Estimated by a model fitted to DFT

Within ML-HSE06, a nearest-neighbor pair of Sb on the Si site and Be in place of one Si atom in β-Si3N4 (remark: shallow levels aren't counted) is found to have a ε(-1/-3) referenced to the valence band edge of 4.57 eV.
The C_Al-Be_i pair in α-Al2O3 was studied in ML-predicted HSE06, where its Fermi-level-dependent binding energy at the conduction band's bottom equals 4.11 eV.
Mobile interstitial P with charge +1 in rhombohedral YOF was studied in ML-estimated r2SCAN, where its migration enthalpy equals 1.29 eV.
Sc migration by the interstitial mechanism in InGaAs2 [P-4m2] (ordered zinc-blende, charge +1) was studied in estimated r2SCAN, where its hopping barrier for long-range diffusion equals 0.95 eV.
Within estimated HSE06, H at an interstitial site and Mg substituting for Sn on neighbouring sites in rutile SnO2 is found to have a binding energy of the complex formed via Mg_Sn(0) + H_i(+1) → Mg_Sn–H_i(+1) of 0.78 eV.
A Co atom at an interstitial site beside P on the O site in rutile GeO2 was studied in surrogate HSE06, where its binding energy of the pair in charge state 0 equals 0.84 eV.
Within ML-estimated HSE06, an interstitial C atom immediately neighbouring substitutional Se on the C site in 3C-SiC (remark: shallow levels aren't counted) is found to have a +2/+1 charge-state transition energy above the VBM of 0.74 eV.
Within ML-predicted HSE06, Li at an interstitial site directly beside the Zn interstitial in wurtzite ZnO is found to have a pair binding energy (Li_i(+1) + Zn_i(+2) + 2 e⁻ → Li_i–Zn_i(+1)) of -0.32 eV.
Within estimated HSE06, Sn on In's site next to interstitial Ni in c-In2O3 (remark: shallow levels aren't counted) is found to have a thermodynamic +2/+1 level above the valence band of 1.95 eV.
The nearest-neighbour pair of F substituting for O and substitutional Si on the Hf site in hafnon, HfSiO4 was studied in ML-predicted HSE06, where its binding energy (positive if they attract) (F_O(-1) + Si_Hf(-2) → F_O–Si_Hf(-3)) equals 0.36 eV.
A nearest-neighbor pair of La substituting for Zr and B at a Zr site in monoclinic ZrO2 [P21/c] was studied in ML-estimated HSE06 (remark: shallow levels aren't counted), where its transition level above valence band (0/-1) equals 1.48 eV.
Within estimated HSE06, the S interstitial, q = +2 in orthorhombic Si2N2O is found to have a migration barrier of 1.08 eV.
The Fe_Ga-Sr_Ga pair in β-Ga2O3 [C2/m] was studied in estimated HSE06 (remark: shallow levels aren't counted), where its 0/-1 charge-state transition energy above the VBM equals 1.33 eV.
Within ML-HSE06, the Fe_i-N_i pair in diamond cubic Si [Fd-3m] is found to have a binding energy (positive if they attract) (Fe_i(+1) + N_i(0) → Fe_i–N_i(+1)) of 1.27 eV.
Fe on Al's site next to S on N's site in wurtzite AlN [P63mc] was studied in surrogate HSE06, where its binding energy, neutral complex from neutral partners equals 3.1 eV.
Within ML-HSE06, Ti on the Zn site next to a Co_i interstitial in InGaZnO4 [P2/m] (an ordered alloy) (remark: shallow levels aren't counted) is found to have a E_C − ε(+5/+4) of 2.96 eV.